amorphous SiO₂–HfO₂ dielectric stack incorporating a layer of Na–Ta–O with cation fractions of 75% Na and 25% Ta
functional: ML-r²SCAN
remark: a learned potential made the glass; this method failed a lab check; the HfO2 is largely crystalline
gate threshold voltage shift: -1.332 V

amorphous SiO₂–HfO₂ dielectric stack incorporating a layer of Si–Li–O with cation fractions of 75% Si and 25% Li
functional: ML-r²SCAN
remark: a learned potential made the glass; this method failed a lab check; the HfO2 is largely crystalline
gate threshold voltage shift: -0.486 V

stack with Mo oxide between amorphous SiO₂ and amorphous HfO₂
functional: ML-r²SCAN
remark: a learned potential made the glass; this method failed a lab check; the HfO2 is largely crystalline
gate threshold voltage shift: -0.245 V

amorphous SiO₂–HfO₂ dielectric stack incorporating a layer of Li–Rb–O with cation fractions of 50% Li and 50% Rb
functional: ML-r²SCAN
remark: a learned potential made the glass; this method failed a lab check; the HfO2 is largely crystalline
gate threshold voltage shift: -1.609 V